Estimated by a model fitted to DFT

[ML-estimated HSE] HfO2 (Pca21), interstitial Mn next to interstitial O (remark: shallow levels aren't counted): charge-state transition level (−/0) referenced to the VBM = 3.3 eV
[ML-estimated HSE] HfZrO4 (Pc), C on O's site next to Si on Zr's site, an ordered alloy (remark: shallow levels aren't counted): charge-state transition level (+/2+) referenced to the VBM = 3.42 eV
[ML-HSE] θ-Al₂O₃ (C2/m), complex formed by a C dopant on an Al site and K in an interstitial position (C_Al–Kᵢ) (remark: shallow levels aren't counted): charge-state transition level (2−/−) referenced to the VBM = 6 eV
[ML-predicted HSE] 3C-SiC (F-43m), Cl on C's site next to interstitial Co (remark: shallow levels aren't counted): charge-state transition level (0/+) referenced to the VBM = 2.09 eV
[ML-estimated HSE] InGaZnO₄ (P2/m), complex formed by a Br dopant on an O site and antisite Ga on the O sublattice (Br_O–Ga_O), alloy with ordered site occupancy (remark: shallow levels aren't counted): charge-state transition level (2+/4+) referenced to the VBM = 1.51 eV
[surrogate HSE] monoclinic Ga₂O₃, complex formed by a Cd dopant on a Ga site and Li in an interstitial position (Cd_Ga–Liᵢ) (remark: shallow levels aren't counted): charge-state transition level (0/+) referenced to the VBM = 0.54 eV